Task: estimate the ML-r2SCAN+U+rVV10 result for CsAgCoBr4 [I-4].
Answer: distance to the next conduction band of its spin 0.04 eV

Q: What does ML-r²SCAN give for Zr₄₂Ta₂Nb₉Cu₇Sb₁₄ [P6̄2m, #189]?
A: The formation energy with spin-orbit coupling is -0.43 eV/atom.

Q: What does ML-r2SCAN with HSE06 band edges give for Ga on Ge's site in Ge7Si25 [P1] (remark: further charges may be stable)?
A: The transition level below conduction band (0/-1) is 1.01 eV.

Q: What does ML-r²SCAN give for ScSiZn [Cmcm]?
A: The colour CIELAB (L*) is 76.3.